Surrogate-model predictions

Within ML-estimated r²SCAN+rVV10, Ag2F(01-11)/HfH2(101) is found to have a work of separation of 2.25 J m-2.
MgH2(110)/GaSb(110) was studied in ML-estimated r²SCAN+rVV10, where its work of separation equals 0.75 J m-2.
TiGe2(010)/Ta(100) was studied in ML-estimated r²SCAN+rVV10, where its work of separation equals 3.67 J m-2.
Within ML-estimated r²SCAN+rVV10, VIr3(110)/Sm2O2Se(01-11) (remark: this method failed a lab check: work of separation) is found to have a work of separation of 1.97 J m-2.
I4/mmm TaNi2(110) on Cmmm Ta5B6(111) was studied in ML-estimated r²SCAN+rVV10, where its work of separation equals 4.79 J m-2.
Within ML-estimated r²SCAN+rVV10, Cu(100)/CaCrO4(101) (remark: this method failed a lab check: work of separation) is found to have a work of separation of 0.83 J m-2.
La(111)/MoB(112) was studied in ML-estimated r²SCAN+rVV10 (remark: this method has passed no lab check, and failed one on pairs that react), where its work of separation equals 3.14 J m-2.
P-31m Ta2N(10-10) on I-42d CuInSe2(101) was studied in ML-estimated r²SCAN+rVV10 (remark: this method failed a lab check: work of separation), where its work of separation equals 2.25 J m-2.
I4/mcm CoSn2(110) on Fd-3m HfW2(110) was studied in ML-estimated r²SCAN+rVV10, where its work of separation equals 4.14 J m-2.
Within ML-estimated r²SCAN+rVV10, CoGe2(110)/ScAlN2(010) [wurtzite (10-10)] (remark: this method failed a lab check: work of separation) is found to have a work of separation of 2.04 J m-2.
Within ML-estimated r²SCAN+rVV10, P-6m2 WN(10-12) on P-6m2 MoP(0001) is found to have a work of separation of 5.8 J m-2.
CaCrO4(100)/MgCl2(0001) was studied in ML-estimated r²SCAN+rVV10, where its work of separation equals 0.23 J m-2.
hexagonal Co(10-10)/Mo5Ge3(110) was studied in ML-estimated r²SCAN+rVV10, where its work of separation equals 4.04 J m-2.
Within ML-estimated r²SCAN+rVV10, MgSb2O6(100)/RuTe2(100) is found to have a work of separation of 0.74 J m-2.
Within ML-estimated r²SCAN+rVV10, Cu(111) on Si2N2O(010) (sinoite structure) (remark: this method failed its lab check) is found to have a work of separation of 1.77 J m-2.
Within ML-estimated r²SCAN+rVV10, Nb3Te(110)/YMg(110) is found to have a work of separation of 2.95 J m-2.